Neural-network predictions for possibly hypothetical materials (not calculations).

We ran ML-r²SCAN+rVV10 on HfCr₆Se₆S₆ (space group No. 33) and found that its estimated band gap is 0.00 eV.
We ran ML-r²SCAN on Sc3PdZn8 (space group R3m) and found that its unscreened plasma frequency is 3.01 eV.
When a neutral copper vacancy in La₂Fe₄CuSb₃ (space group No. 115) (Cu-rich) is calculated with ML-r²SCAN, the E_form is 0.37 eV.
We ran ML-r²SCAN+rVV10 on the (100) surface of Cs2SrCdBr6 (space group Fm-3m) and found that its E_vac − E_VBM is 6.39 eV.
When HfIrAs(101̄0) (space group No. 189) is calculated with ML-r²SCAN, the surface energy is 1.40 J m-2.
We ran ML-HSE06 on amorphous Ge₈Si₅₁Te₄₁ (at.%) (remark: a learned potential made the glass) and found that its estimated band gap (tail states excluded) is 1.62 eV.
When the ZnO(101̄0)/VRh₃ interface is calculated with ML-r²SCAN with HSE06 band edges (remark: this method failed a lab check), the barrier height ΦBn is -0.07 eV.
We ran ML-r²SCAN+rVV10 on InBr(010) (Cmcm)/MgSe₂(100) (Pa3̄) (remark: this method failed a lab check) and found that its work of separation W_sep is 0.37 J m-2.